Output of a DFT surrogate for real and hypothetical materials (not simulated directly):

Calculations on the CdTe(001)/PdSn4 interface with ML-r2SCAN with HSE06 band edges (remark: this method failed a lab check) yield an electron barrier of 0.33 eV.
Calculations on Sr4CoNbO8 (#65) with ML-r2SCAN+U yield a bulk modulus of 138 GPa.
With ML-r2SCAN+rVV10 with HSE06 band edges, we obtain for the bcc Li(110)/tetragonal WO3(001) interface (remark: this method failed a lab check) an electron barrier of -0.97 eV.
Calculations on K2Hf2In3Co2Se4S6 (#2) with ML-r2SCAN and r2SCAN+rVV10 yield a static dielectric constant of 18.7.
Calculations on Er2MoO6 (#13) (at 300 K) with ML-r2SCAN+U yield an isotopically pure lattice thermal conductivity of 4.2 W/(m K).
Calculations on a (100)-oriented Hf5GeAs2 surface (#140) with ML-RPBE yield an adsorption energy of OOH by RPBE of 1.50 eV.
With an ML model of the study of adsorption in HSE06 (starting from r2SCAN+rVV10's structures), we obtain for a (001)-oriented Pr2ThS5 surface (#62) an adsorption energy of CO by HSE06 of -0.33 eV.
With ML-r2SCAN+D4, we obtain for SiSb (C2/m) a mean lattice thermal conductivity with one isotope of each element at 300 K by the Boltzmann equation in r2SCAN of 13.1 W/(m K).
Calculations on Ba2PaSb3 (#128) with ML-r2SCAN+rVV10 yield a formation energy of -1.04 eV per atom.
With ML-r2SCAN+rVV10, we obtain for amorphous Si53Zn38Al9 oxide (remark: a learned potential made the glass) a Young's modulus of 73 GPa.
With ML-r2SCAN+rVV10, we obtain for a (010)-oriented CsAsPd2S5 surface (#2) an ionization energy of 4.72 eV.
With ML-r2SCAN meta-GGA, we obtain for Mg2Si3O8 (#212) a mean linear thermal expansion at 300 K of 4.5 ppm/K.
With ML-r2SCAN meta-GGA, we obtain for a solid solution of strontium in silver at a temperature of 650 K a free energy of segregation to grain boundaries of -0.89 eV.
With ML-r2SCAN meta-GGA, we obtain for amorphous Nb45Al44Si11 oxide (remark: a learned potential made the glass) a static dielectric constant of 12.5.
With ML-r2SCAN meta-GGA, we obtain for amorphous Ti33Y25Ca24Si18 oxide (remark: a learned potential made the glass) a formation energy of -3.31 eV/atom.
Calculations on orthorhombic PbZrO3(001)/cubic P(100) with ML-r2SCAN+rVV10 (remark: this method failed a lab check) yield a work of separation of 1.20 J/m².